Within ML-r2SCAN meta-GGA, La2Pt3InAl4 in P-4m2, tetragonal is found to have a R at λ = 650 nm of 55 %.

Within ML-r2SCAN meta-GGA, Mg28Zr7AgPt2Au36 in P4mm, tetragonal is found to have a R at λ = 650 nm of 72 %.

Sn3TeSe2 in Immm, orthorhombic was studied in ML-r2SCAN+rVV10, where its R at λ = 650 nm equals 67 %.

Sr5Cd2Re5F in Cmcm, orthorhombic was studied in ML-r2SCAN+rVV10, where its R at λ = 650 nm equals 47 %.

Within ML-r2SCAN meta-GGA, Tl2NiSr in Amm2, orthorhombic is found to have a R at λ = 650 nm of 59 %.

Within ML-r2SCAN meta-GGA, Sn7As6Te in R-3, rhombohedral is found to have a R at λ = 650 nm of 68 %.

Within ML-r2SCAN meta-GGA, Ti2PtZn in P4/mmm is found to have a R at λ = 650 nm of 56 %.

Within ML-r2SCAN meta-GGA, In7Al3 in C2/m, monoclinic is found to have a R at λ = 650 nm of 90 %.

Mg8Zr3C in R-3m, rhombohedral was studied in ML-r2SCAN meta-GGA, where its R at λ = 650 nm equals 67 %.

La2Pt3SnY4 in P-4m2, tetragonal was studied in ML-r2SCAN meta-GGA, where its R at λ = 650 nm equals 52 %.

CaMg5Pd2 in Immm, orthorhombic was studied in ML-r2SCAN meta-GGA, where its R at λ = 650 nm equals 84 %.

Hf2TaTi2Mo3 in Cmme, orthorhombic was studied in ML-r2SCAN meta-GGA, where its R at λ = 650 nm equals 59 %.